About these data: all values are estimated by a machine-learned model of the named method and are neither calculated nor measured. Some random noise has been added.

Within ML-r2SCAN, the segregation energy (energy change on moving the dopant from inside the semiconductor to its most stable interface site) for one Ta atom in an interstitial position at the amorphous Ga0.9Al0.1O1.5/Si(001) interface (remark: an idealized interface; a learned potential made the glass) comes to -4.0 eV.
For a defect pair in ZrSiO4 (I41/amd) with a vacancy left by a missing O atom next to Sb substituting for Zr, the neutral binding energy (referenced to the two isolated neutral defects, positive if pairing is favoured) expected from ML-HSE06 is 2.4 eV.
ML-HSE06 | bixbyite Sc2O3 containing an extra Cl atom between lattice sites and Al at an interstitial site as nearest neighbours | neutral binding energy (referenced to the two isolated neutral defects, positive if pairing is favoured) | 5.2 eV
For an extra N atom between lattice sites paired with As occupying one C site at nearest-neighbour distance in 3C-SiC, the ML-HSE06 neutral-state binding energy is 1.6 eV.
In this work, the relaxed adhesion energy (work per area to split the interface, minimized over which surface keeps the impurity) for Au(001) on Y2SiO5(-111) (X2 oxyorthosilicate structure) with 9.2 B atoms per square nanometre between them (remark: this method failed a lab check: a work of adhesion's change between two substrates) at the ML-r2SCAN+rVV10 level is 1.86 J/m2.
If ML-HSE06 is used for substitutional H on the S site and interstitial Nb on neighbouring sites in zinc-blende ZnS, the resulting neutral-pair binding energy is 2.9 eV.
Density functional theory with ML-r2SCAN puts the solute segregation energy (energy with the dopant at its preferred interface site less that with it in the semiconductor) for an extra Fe atom between lattice sites at the boundary between SiGe(110) and a film of Pt2Si (ThH2 type) (remark: an idealized interface) at -2.32 eV.
Going by ML-r2SCAN+rVV10, the relaxed work of adhesion for the Cr(110)-on-rock salt-type TaC(110) interface carrying 1.1e15 atoms/cm² of F (remark: this method has passed no lab check, and failed one on pairs that react) should be about 1.3 J/m2.
Q: What is the ML-HSE06 pairing energy (isolated neutral defects minus neutral pair, positive if bound) for zinc-blende GaP containing one H atom in place of a host P atom and one Br atom in place of a host P atom as nearest neighbours? A: about 2.4 eV.
Estimated relaxed separation work for β-silicon nitride-type Si3N4(10-10) covered first with 1.1e15 O atoms per square centimetre and then with Al(111) (remark: not checked against measurements) (ML-r2SCAN): 3.5 J/m2.
